Surrogate-model predictions for real and hypothetical materials.

compound	space group	system	functional	result
Mn₃Al₆Cr₂MoO₁₈	Pm	-	ML-r2SCAN, with HSE06's ε∞	static dielectric constant 12
K6SnTe2Se10	Pba2	Sn and K on each other's sites, charge: 0	ML-r2SCAN+rVV10	defect formation energy E_form of a closely spaced antisite pair 1.5 eV